Machine-learning estimates, not calculations

crystal, method, remark, work of separation [J/m²]
cubic ZnAl2O4 (110)/orthorhombic LaInO3 (100), ML-r2SCAN+rVV10, -, 2.89
Fm-3m KBr(110) on Fd-3m C(111), ML-r2SCAN+rVV10, -, 0.39
cubic LuMg (111)/rhombohedral KErTe2 (0001), ML-r2SCAN+rVV10, this method failed a lab check: work of separation, 0.74
P6/mmm HfB2(0001) on Pm-3m VTc(111), ML-r2SCAN+rVV10, -, 4.92
1T-PtTe2 (0001)/SiC (111)B (F-43m), ML-r2SCAN+rVV10, this method failed a lab check: work of separation, 0.86
cubic HfO2 (110)/orthorhombic Ge2ON2 (110), ML-r2SCAN+rVV10, -, 2.26
Pm-3m NbRh3(100) on Cm InGa3N4(010) [wurtzite (11-20)], ML-r2SCAN+rVV10, this method failed a lab check: work of separation, 4.01
tetragonal LaCuOSe (101)/orthorhombic TlAgTe (100), ML-r2SCAN+rVV10, -, 0.75
Pm-3m PrB6(111) on P63/mmc Zr3Al3C5(0001), ML-r2SCAN+rVV10, -, 2.37
Fm-3m CoSi2(110) on Pnma YFeO3(100), ML-r2SCAN+rVV10, this method failed a lab check: work of separation, 2.21
P6/mmm NbB2(0001) on I41/a CaZnF4(101), ML-r2SCAN+rVV10, this method failed a lab check: work of separation, 2.01
B27-TiB (001)/tetragonal Ti5Te4 (100), ML-r2SCAN+rVV10, -, 1.78